Formula  Space group  Functional  Effective mass of holes [m₀]
Se32H30Al2  P-1  ML-r²SCAN+rVV10  3.1